Estimates for ideal, clean interfaces

formula & theory & remark & W_sep [J/m2] \\
\hline
body-centered cubic Ta (110) with a cubic YZn (110) overlayer & ML-estimated r2SCAN+rVV10 & - & 3.2 \\
CsCl-type TiRe (110) with an orthorhombic Ti9Se2 (010) overlayer & ML-estimated r2SCAN+rVV10 & - & 3.5 \\
tetragonal ZnF2 (100) with a rock-salt ThGe (100) overlayer & ML-estimated r2SCAN+rVV10 & this method failed a lab check: work of separation & 1.4 \\
cubic BAs (111)A with a trigonal TiS2 (0001) overlayer & ML-estimated r2SCAN+rVV10 & - & 1.7 \\